{"formula": "a-SiO2/(Gd,Sc)Ox/a-HfO2 (Gd:Sc = 75:25 in the interlayer)", "xc": "ML-DFT-r2SCAN", "remark": "a learned potential made the glass; this method failed a lab check; the HfO2 is largely crystalline", "threshold voltage shift [V]": -0.380}
{"formula": "amorphous SiO2/HfO2 with an oxide layer of 75% Y and 25% Cs", "xc": "ML-DFT-r2SCAN", "remark": "a learned potential made the glass; this method failed a lab check; the HfO2 is largely crystalline", "threshold voltage shift [V]": -0.789}
{"formula": "a-SiO2/(Ra,Th)Ox/a-HfO2 (Ra:Th = 50:50 in the interlayer)", "xc": "ML-DFT-r2SCAN", "remark": "a learned potential made the glass; this method failed a lab check; the HfO2 is largely crystalline", "threshold voltage shift [V]": -0.789}
{"formula": "amorphous SiO2/HfO2 with an oxide layer of 50% B and 50% W", "xc": "ML-DFT-r2SCAN", "remark": "a learned potential made the glass; this method failed a lab check; the HfO2 is largely crystalline", "threshold voltage shift [V]": -0.211}
{"formula": "amorphous SiO2/HfO2 with an oxide layer of 75% Al and 25% La", "xc": "ML-DFT-r2SCAN", "remark": "a learned potential made the glass; this method failed a lab check; the HfO2 is largely crystalline", "threshold voltage shift [V]": -0.162}
{"formula": "a-SiO2/(Zr,V)Ox/a-HfO2 (Zr:V = 75:25 in the interlayer)", "xc": "ML-DFT-r2SCAN", "remark": "a learned potential made the glass; this method failed a lab check; the HfO2 is largely crystalline", "threshold voltage shift [V]": -0.144}
{"formula": "a-SiO2/(Po,Al)Ox/a-HfO2 (Po:Al = 75:25 in the interlayer)", "xc": "ML-DFT-r2SCAN", "remark": "a learned potential made the glass; this method failed a lab check; the HfO2 is largely crystalline", "threshold voltage shift [V]": -0.754}
{"formula": "amorphous SiO2/HfO2 with an oxide layer of 75% Tl and 25% Ti", "xc": "ML-DFT-r2SCAN", "remark": "a learned potential made the glass; this method failed a lab check; the HfO2 is largely crystalline", "threshold voltage shift [V]": -0.995}
{"formula": "a-SiO2/(Cs,Ca)Ox/a-HfO2 (Cs:Ca = 75:25 in the interlayer)", "xc": "ML-DFT-r2SCAN", "remark": "a learned potential made the glass; this method failed a lab check; the HfO2 is largely crystalline", "threshold voltage shift [V]": -1.981}
{"formula": "amorphous SiO2/HfO2 with an oxide layer of 75% Ho and 25% B", "xc": "ML-DFT-r2SCAN", "remark": "a learned potential made the glass; this method failed a lab check; the HfO2 is largely crystalline", "threshold voltage shift [V]": -0.279}
{"formula": "a-SiO2/(Mo,B)Ox/a-HfO2 (Mo:B = 75:25 in the interlayer)", "xc": "ML-DFT-r2SCAN", "remark": "a learned potential made the glass; this method failed a lab check; the HfO2 is largely crystalline", "threshold voltage shift [V]": -0.229}
{"formula": "amorphous SiO2/HfO2 with an oxide layer of P", "xc": "ML-DFT-r2SCAN", "remark": "a learned potential made the glass; this method failed a lab check; the HfO2 is largely crystalline", "threshold voltage shift [V]": -0.478}
{"formula": "a-SiO2/(Nb,U)Ox/a-HfO2 (Nb:U = 75:25 in the interlayer)", "xc": "ML-DFT-r2SCAN", "remark": "a learned potential made the glass; this method failed a lab check; the HfO2 is largely crystalline", "threshold voltage shift [V]": -0.259}
{"formula": "a-SiO2/(La,Sc)Ox/a-HfO2 (La:Sc = 75:25 in the interlayer)", "xc": "ML-DFT-r2SCAN", "remark": "a learned potential made the glass; this method failed a lab check; the HfO2 is largely crystalline", "threshold voltage shift [V]": -0.540}
{"formula": "amorphous SiO2/HfO2 with an oxide layer of 75% Lu and 25% W", "xc": "ML-DFT-r2SCAN", "remark": "a learned potential made the glass; this method failed a lab check; the HfO2 is largely crystalline", "threshold voltage shift [V]": -0.121}
{"formula": "a-SiO2/(Dy,Lu)Ox/a-HfO2 (Dy:Lu = 75:25 in the interlayer)", "xc": "ML-DFT-r2SCAN", "remark": "a learned potential made the glass; this method failed a lab check; the HfO2 is largely crystalline", "threshold voltage shift [V]": -0.346}
{"formula": "a-SiO2/(Ac,Lu)Ox/a-HfO2 (Ac:Lu = 50:50 in the interlayer)", "xc": "ML-DFT-r2SCAN", "remark": "a learned potential made the glass; this method failed a lab check; the HfO2 is largely crystalline", "threshold voltage shift [V]": -0.428}
{"formula": "a-SiO2/(Th,Ti)Ox/a-HfO2 (Th:Ti = 50:50 in the interlayer)", "xc": "ML-DFT-r2SCAN", "remark": "a learned potential made the glass; this method failed a lab check; the HfO2 is largely crystalline", "threshold voltage shift [V]": -0.218}
{"formula": "a-SiO2/terbium oxide/a-HfO2 heterostructure", "xc": "ML-DFT-r2SCAN", "remark": "a learned potential made the glass; this method failed a lab check; the HfO2 is largely crystalline", "threshold voltage shift [V]": -0.410}
{"formula": "a-SiO2/(Ga,Mo)Ox/a-HfO2 (Ga:Mo = 75:25 in the interlayer)", "xc": "ML-DFT-r2SCAN", "remark": "a learned potential made the glass; this method failed a lab check; the HfO2 is largely crystalline", "threshold voltage shift [V]": 0.092}
{"formula": "a-SiO2/(Be,Ge)Ox/a-HfO2 (Be:Ge = 50:50 in the interlayer)", "xc": "ML-DFT-r2SCAN", "remark": "a learned potential made the glass; this method failed a lab check; the HfO2 is largely crystalline", "threshold voltage shift [V]": 0.089}
{"formula": "a-SiO2/(B,Ag)Ox/a-HfO2 (B:Ag = 75:25 in the interlayer)", "xc": "ML-DFT-r2SCAN", "remark": "a learned potential made the glass; this method failed a lab check; the HfO2 is largely crystalline", "threshold voltage shift [V]": -0.624}
{"formula": "a-SiO2/(Mg,Zr)Ox/a-HfO2 (Mg:Zr = 50:50 in the interlayer)", "xc": "ML-DFT-r2SCAN", "remark": "a learned potential made the glass; this method failed a lab check; the HfO2 is largely crystalline", "threshold voltage shift [V]": -0.186}
{"formula": "a-SiO2/(Ca,Ga)Ox/a-HfO2 (Ca:Ga = 75:25 in the interlayer)", "xc": "ML-DFT-r2SCAN", "remark": "a learned potential made the glass; this method failed a lab check; the HfO2 is largely crystalline", "threshold voltage shift [V]": -0.661}
{"formula": "amorphous SiO2/HfO2 with an oxide layer of 75% V and 25% Bi", "xc": "ML-DFT-r2SCAN", "remark": "a learned potential made the glass; this method failed a lab check; the HfO2 is largely crystalline", "threshold voltage shift [V]": -0.370}
{"formula": "amorphous SiO2/HfO2 with an oxide layer of 50% Be and 50% Th", "xc": "ML-DFT-r2SCAN", "remark": "a learned potential made the glass; this method failed a lab check; the HfO2 is largely crystalline", "threshold voltage shift [V]": -0.206}
{"formula": "a-SiO2/(C,Cs)Ox/a-HfO2 (C:Cs = 50:50 in the interlayer)", "xc": "ML-DFT-r2SCAN", "remark": "a learned potential made the glass; this method failed a lab check; the HfO2 is largely crystalline", "threshold voltage shift [V]": -1.554}
{"formula": "a-SiO2/(Ba,Pa)Ox/a-HfO2 (Ba:Pa = 50:50 in the interlayer)", "xc": "ML-DFT-r2SCAN", "remark": "a learned potential made the glass; this method failed a lab check; the HfO2 is largely crystalline", "threshold voltage shift [V]": -0.688}
{"formula": "amorphous SiO2/HfO2 with an oxide layer of 75% Be and 25% Ce", "xc": "ML-DFT-r2SCAN", "remark": "a learned potential made the glass; this method failed a lab check; the HfO2 is largely crystalline", "threshold voltage shift [V]": -0.150}
{"formula": "a-SiO2/(Pm,Ti)Ox/a-HfO2 (Pm:Ti = 75:25 in the interlayer)", "xc": "ML-DFT-r2SCAN", "remark": "a learned potential made the glass; this method failed a lab check; the HfO2 is largely crystalline", "threshold voltage shift [V]": -0.407}